Formula & Symmetry & Case & Functional & Remark & Result \\
\hline
FeGaS$_{3}$ & C2/m, no. 12 & - & ML-r2SCAN+U & - & bulk modulus B 30.9 GPa \\
LiBa$_{3}$SbO$_{6}$ & R$\bar{3}$c, no. 167 & - & ML-r2SCAN meta-GGA & without LO-TO splitting & highest phonon wavenumber at q = 0 (without LO–TO splitting) 632 cm-1 \\
amorphous Si$_{0.35}$B$_{0.29}$Ca$_{0.2}$Y$_{0.16}$O$_{1.575}$ & - & - & ML-r2SCAN+rVV10 & a learned potential made the glass & mass density ρ$_{m}$ 3.00 g/cm³ \\
Sn15VRu8Pt8 & F-43m & - & ML-r2SCAN meta-GGA & - & predicted band gap 0.00 eV \\
beta-Ca & - & isolated Al impurity & ML-r2SCAN meta-GGA & - & heat of solution ΔH$_{sol}$ from the pure element 0.03 eV \\
Ti & P6$_{3}$/mmc, no. 194 & isolated Ga impurity & ML-r2SCAN meta-GGA & - & heat of solution ΔH$_{sol}$ from the pure element -1.15 eV \\
Ti$_{18}$WFeC$_{20}$ & I4/m, no. 87 & - & ML-r2SCAN meta-GGA & - & shear modulus of elasticity 197 GPa \\
P63/mmc Ru(0001) on Pm-3m UO3(100), fit 3 & - & - & ML-r2SCAN+rVV10 with HSE06 band edges & this method failed a lab check & E$_{c}$ − E$_{F}$ at the interface 0.36 eV \\
La$_{6}$As$_{3}$Se$_{2}$N$_{3}$ & P2$_{1}$, no. 4 & - & ML-HSE06 hybrid DFT & - & predicted band gap 0.88 eV \\
Sr$_{2}$AlGeP & P2$_{1}$/m, no. 11 & Zn-for-Al substitution & ML-HSE06 hybrid DFT & further charges may be stable & (0/-1) acceptor level above the valence band 0.04 eV \\
Zn2GeSiP4 & I-4 & Si vacancy & ML-HSE06 hybrid DFT & further charges may be stable & (+1/0) donor level above the valence band 0.45 eV \\
La$_{3}$Te$_{2}$RhS & R3m, no. 160 & (11$\bar{2}$0) surface plane & ML-r2SCAN meta-GGA & - & ionization energy 3.73 eV \\
Sr$_{3}$Ge$_{7}$ & Im$\bar{3}$m, no. 229 & - & ML-r2SCAN meta-GGA & - & predicted band gap 0.00 eV \\
MnNb$_{3}$O$_{6}$ & Cmme, no. 67 & - & ML-r2SCAN meta-GGA & - & direction-averaged coefficient of linear thermal expansion (CLTE) at room temperature 6.1 10⁻⁶/K \\
ScTiSb4 & Cmmm & neutral Sb vacancy, Sb-rich & ML-r2SCAN+rVV10 & - & defect formation energy 0.98 eV \\
BiSc$_{15}$In$_{32}$O$_{72}$ & P3, no. 143 & - & ML-r2SCAN meta-GGA & - & shear modulus of elasticity 72 GPa \\